ML estimates for possibly hypothetical materials (not calculations).

Calculations on amorphous Al68Si32 oxynitride with 40% N with an ML model of a learned potential yield a density of 2.91 g/cm³.
With an ML model of a learned potential, we obtain for a-Si0.58Mg0.42O0.909N0.448 a density of 2.76 g/cm³.
Calculations on a-Si0.44La0.36Ta0.2O1.326N0.396 with an ML model of a learned potential yield a density of 5.36 g/cm³.
Calculations on a-Si0.89Al0.11O1.367N0.385 with an ML model of a learned potential yield a density of 2.48 g/cm³.
With an ML model of a learned potential, we obtain for a-Ta0.69Si0.31O2.074N0.18 a density of 5.46 g/cm³.
Calculations on amorphous Ga67Al26Ti7 oxide with an ML model of a learned potential yield a density of 3.97 g/cm³.
Calculations on amorphous 63.2Ga2O3-25.5Ta2O5-11.3GeO2 (mol%) with an ML model of a learned potential yield a density of 5.15 g/cm³.
With an ML model of a learned potential, we obtain for a-As47Ge8Se45 a density of 4.26 g/cm³.
Calculations on amorphous Al58Y33Te9 oxide with an ML model of a learned potential yield a density of 4.02 g/cm³.
Calculations on a-As24Si16Sb12Te32S16 with an ML model of a learned potential yield a density of 4.32 g/cm³.
Calculations on a-Si12As6S82 with an ML model of a learned potential yield a density of 1.96 g/cm³.
Calculations on amorphous 82.4SiO2-17.6Y2O3 (mol%) with an ML model of a learned potential yield a density of 3.10 g/cm³.
With an ML model of a learned potential, we obtain for amorphous 46.7SiO2-42.2SrO-11.1Ta2O5 (mol%) a density of 4.44 g/cm³.
Calculations on a-Ga19Si13S68 with an ML model of a learned potential yield a density of 2.35 g/cm³.
With an ML model of a learned potential, we obtain for amorphous 39.9Al2O3-49SiO2-11.2SrO (mol%) a density of 2.76 g/cm³.
Calculations on amorphous La56Si39Y5 oxide with an ML model of a learned potential yield a density of 4.97 g/cm³.
Calculations on a-Al0.61Si0.39O0.901N0.529 with an ML model of a learned potential yield a density of 2.87 g/cm³.
Calculations on a-Ge30Si17Se34Te19 with an ML model of a learned potential yield a density of 4.26 g/cm³.
With an ML model of a learned potential, we obtain for a-Ga47Si13S27Te13 a density of 4.07 g/cm³.
Calculations on a-Si29As20Se27Te24 with an ML model of a learned potential yield a density of 3.83 g/cm³.
Calculations on a-As9Ga8S83 with an ML model of a learned potential yield a density of 2.40 g/cm³.
Calculations on amorphous 64Al2O3-20Y2O3-16Ga2O3 (mol%) with an ML model of a learned potential yield a density of 3.68 g/cm³.
Calculations on a-Ga37Te63 with an ML model of a learned potential yield a density of 5.12 g/cm³.
With an ML model of a learned potential, we obtain for a-Ga39As17S25Se19 a density of 4.11 g/cm³.